Calculated results with some random noise added

rhombohedral perovskite LaAlO3, Si on Al's site next to a vacancy of O by approximate HSE06 → location of ε(+2/+1) above the valence band edge 4.03 eV
alpha-Al2O3 (R-3c), one Zn atom in place of a host Al atom in the first coordination shell of substitutional N on the O site by approximate HSE06 → transition level above valence band (-1/-2) 3.91 eV
baddeleyite (ZrO2), nearest-neighbor pair of an oxygen vacancy and a vacancy on the oxygen site by approximate HSE06 → complex binding energy, v_O(0) + v_O(0) → v_O–v_O(0) -0.18 eV
β-Ga2O3, N on O's site next to Zn on Ga's site by approximate HSE06 (remark: N_O–Zn_Ga(+1) is lower with its parts further apart; N_O–Zn_Ga(+1) has rearranged away from the named sites; the host may rearrange around N_O–Zn_Ga(+1)) → position of the +2/+1 level above the VBM 1.45 eV
SiC, N on Si moving with a neighbouring V_Si with charge +1, 4H by approximate r2SCAN (remark: In r2SCAN a form with the empty site further from the guest, or the host further rearranged, lies up to 0.9 eV below the lowest compact form; In r2SCAN the search met a form with two or more host atoms on other elements' sites, 7.3 eV under the path's top; The program warned of excitonic_instability at the lowest form or on the highest hop, so an electronic state may not be the lowest; At the highest saddle the closed shell isn't the lowest electronic state) → long-range migration barrier (within the (0 0 1) plane) 6.6 eV
silicon, S on the Si sublattice with a single S atom replacing Si as its nearest neighbour by approximate HSE06 → reaction energy gain for S_Si(0) + S_Si(0) → S_Si–S_Si(0) 1.89 eV
ZnTe, +2 state of Se on the Te site paired with a Te vacancy, zinc-blende by approximate r2SCAN → rate-limiting migration barrier (in all three dimensions) 1.52 eV
HfO2 (Pca21), substitutional Ta on the Hf site adjacent to Si occupying one Hf site by approximate HSE06 → complex binding energy, Si_Hf(0) + Ta_Hf(+1) → Si_Hf–Ta_Hf(+1) 0.44 eV
wurtzite AlN, Hf in interstitial configuration [+2] by approximate r2SCAN → migration enthalpy (within the (0 0 1) plane) 2.81 eV
C (Fd-3m), interstitial Ag in charge state +1, diamond-cubic by approximate r2SCAN → rate-limiting migration barrier (in all three dimensions) 4.29 eV
2H-WSe2, phosphorus replacing a selenium atom paired with a V_W vacancy by approximate HSE06 (remark: P_Se–v_W(-3) may not be converged; P_Se–v_W can rearrange into a lower defect) → ε(-2/-3) above the valence band maximum 1.41 eV
In2O3, vacancy-assisted La on In sites (with V_In) carrying total charge -3, bixbyite by approximate r2SCAN → kinetic barrier to long-range diffusion (in all three dimensions) 2.55 eV
SnO2 (P42/mnm), interstitially diffusing H, q = +1, rutile by approximate r2SCAN → long-range migration barrier (along [0 0 1]) 0.4 eV
wurtzite ZnO, Ag substituting for Zn next to interstitial H by approximate HSE06 → binding energy (positive if they attract) (Ag_Zn(0) + H_i(+1) → Ag_Zn–H_i(+1)) 0.46 eV
cuprite Cu2O, N replacing an O atom next to substitutional Na on the Cu sublattice by approximate HSE06 → thermodynamic 0/-1 level above the valence band 1 eV
zinc-blende InP, extra H atom between lattice sites as a nearest neighbour of an extra H atom between lattice sites by approximate HSE06 → binding energy for all-neutral constituents 1.55 eV
rock-salt MgO, vacancy on the Mg sublattice as a nearest neighbour of the V_Mg defect by approximate HSE06 (remark: v_Mg–v_Mg(0) can rearrange into a lower defect; the host may rearrange around v_Mg–v_Mg(0)) → distance of the 0/-2 level below the conduction band 5.55 eV
bulk hexagonal BN, carbon on the nitrogen site paired with a vacancy on the nitrogen site by approximate HSE06 (remark: C_N–v_N(0) has rearranged away from the named sites) → energy gain upon C_N(-1) + v_N(+1) → C_N–v_N(0) 1.73 eV
wurtzite GaN, single S atom replacing N paired with F substituting for N at nearest-neighbour distance by approximate HSE06 → Fermi-level-dependent binding energy at mid-gap -0.92 eV
zinc-blende GaAs (F-43m), O on As's site next to Zn on Ga's site by approximate HSE06 (remark: the host may rearrange around O_As–Zn_Ga(-2); at or just beyond a band edge in HSE06) → 0/-2 thermodynamic level (from VBM) 1.2 eV
BAs (F-43m), Si migration by the interstitial mechanism, zinc-blende, charge +2 by approximate r2SCAN (remark: In r2SCAN a form with the displaced host atom further from the guest, or the host further rearranged, lies up to 0.8 eV below the lowest compact form) → migration enthalpy (in all three dimensions) 1.94 eV
garnet Y3Al5O12, N atom at an interstitial site [+3] by approximate r2SCAN → migration barrier (in all three dimensions) 0.89 eV
germanium, Sb-on-Ge substitution with the V_Ge defect as its nearest neighbour by approximate HSE06 → -1/-2 charge-state transition energy above the VBM 0.21 eV
α-quartz SiO2, Ge on the Si site beside B substituting for Si by approximate HSE06 → binding energy, neutral complex from neutral partners -0.26 eV